## trigonal MoSeS in P-3m1, no. 164, (0001) surface plane
ML-r²SCAN+rVV10 results
ionization potential: 5.5 eV

## monoclinic K4MgCd5Te2S6 in P21, no. 4, (001) surface plane
ML-r²SCAN+rVV10 results
ionization potential: 3.9 eV